Source of all values: a machine-learned model estimating the named method's output, not calculations or measurements. Some random noise has been added.

When the Sc–Ni complex (Sc(i)–Ni(Si)) in zinc-blende SiGe (modeled as an ordered alloy) is treated with surrogate hybrid DFT (HSE06), the E_bind (neutral defects, energy released on pairing) is 2.2 eV.
System: Co on Ge's site next to P on Ge's site in diamond-cubic Ge (Fd-3m); functional: surrogate hybrid DFT (HSE06); binding energy E_b (isolated defects minus complex) for neutral defects: 1.7 eV.
The surrogate hybrid DFT (HSE06) functional places the stepwise interstitial binding energy for an extra gold atom between lattice sites bound to a monovacancy with two As substituted in its first shell in Ge (remark: all defects neutral) at about 4.12 eV.
Our surrogate hybrid DFT (HSE06) estimate of the binding energy (positive if they attract) (between neutral defects) for a complex of Fe in an interstitial position and S substituting for Ge (Fe_i–S_Ge) in zinc-blende Si0.5Ge0.5 (ordered alloy structure) is 1.4 eV.
Using surrogate hybrid DFT (HSE06), we find that the Eb (positive if bound) for neutral pair from neutral constituents for calcium on a lattice site complexed with boron at an interstitial site in diamond cubic Si (Fd-3m) is 3.5 eV.
When substitutional Ga on the Si site next to substitutional Bi on the Si site in zinc blende SiGe (ordered alloy) is treated with surrogate hybrid DFT (HSE06), the complex binding energy (> 0 is attractive) for neutral pair from neutral constituents is 1.4 eV.
For Se on Si's site next to interstitial vanadium in diamond cubic Si (Fd-3m), surrogate hybrid DFT (HSE06) gives the binding energy (positive if they attract) (between neutral defects) as 0.6 eV.
The value we adopt for the surrogate hybrid DFT (HSE06) trap binding energy (last interstitial only, all species neutral, positive if trapped) of the S3V cluster in diamond-cubic germanium (Fd3̄m) after capturing one copper atom in an interstitial position is 2.33 eV.
